Predictions of a model fitted to DFT for real and hypothetical materials

[ML-r2SCAN+U] CuMg2BaF8 (space group Cmmm), (010)-oriented surface, from the bulk band edges: ionization potential = 7.15 eV
[ML-r²SCAN] Al2Mg2AsPO2 (space group Pc), (010)-oriented surface, from the bulk band edges: ionization potential = 5.01 eV
[ML-r2SCAN+U] CrSbTa2O8 (space group P21/m), (10-1)-oriented surface, from the bulk band edges: ionization potential = 5.97 eV
[ML-HSE06] GaLaOSe2 (space group Pca21), (100)-oriented surface, from the bulk band edges: ionization potential = 5.35 eV